Q: What does ML-r2SCAN+rVV10 with HSE06 band edges give for the cubic LuRh2(100)/tetragonal barium titanate (100) interface (remark: this method failed a lab check)?
A: The n-SBH is 0.2 eV.